Estimated by a model fitted to DFT

At the ML-predicted r2SCAN+rVV10 level, Co (100) (Fm-3m) deposited on ThN (111) (Fm-3m) shows a work of separation of 4.16 J/m².

According to ML-predicted r2SCAN+rVV10, CuAl2 (110) (I4/mcm) deposited on Sc3InN (111) (Pm-3m) has a work of separation of 2.59 J/m².